{"compound": "K₂BaGeSe₄", "space_group": "I4̄2m", "system": "(100) slab", "method": "ML-r2SCAN+rVV10", "ionization energy [eV]": 5.77}
{"compound": "francium iridium sulfide (Fr₂IrS₃)", "space_group": "C2/c", "system": "(001) slab", "method": "ML-r2SCAN+rVV10", "ionization energy [eV]": 3.15}